Zn₆Bi₃Mo₃Pd₈ intermetallic (Cmcm); ML-r2SCAN meta-GGA; worst-axis resistivity scaling figure of merit ρ0 × λ: 45.0 ×10⁻¹⁶ Ω m²
lanthanum tin silicide La₂SnSi₂ (Pbam); ML-r2SCAN meta-GGA; worst-axis resistivity scaling figure of merit ρ0 × λ: 36.5 ×10⁻¹⁶ Ω m²
ordered Mo₀.₅W₀.₅N (P4/mmm); ML-r2SCAN meta-GGA; worst-axis resistivity scaling figure of merit ρ0 × λ: 9.5 ×10⁻¹⁶ Ω m²
HfTa4Mn5 (P4/mmm); ML-r2SCAN meta-GGA; worst-axis resistivity scaling figure of merit ρ0 × λ: 19.5 ×10⁻¹⁶ Ω m²
La₇Pd₃ intermetallic (P6₃mc); ML-r2SCAN meta-GGA; worst-axis resistivity scaling figure of merit ρ0 × λ: 37.6 ×10⁻¹⁶ Ω m²
Mg₅Ga₆Cu intermetallic (Immm); ML-r2SCAN meta-GGA; worst-axis resistivity scaling figure of merit ρ0 × λ: 10.9 ×10⁻¹⁶ Ω m²
lanthanum cobalt gallium germanide La₃CoGa₃Ge₂ (P6̄2m); ML-r2SCAN meta-GGA; worst-axis resistivity scaling figure of merit ρ0 × λ: 42.2 ×10⁻¹⁶ Ω m²
Zr3Mn2Cu4Ge5Au (Cm); ML-r2SCAN meta-GGA; worst-axis resistivity scaling figure of merit ρ0 × λ: 60 ×10⁻¹⁶ Ω m²